Machine-learning estimates, not calculations

According to ML-r²SCAN+rVV10, Pm-3n V3Si(111) on P213 PdGa(111) has an interface separation energy of 4.43 J/m2.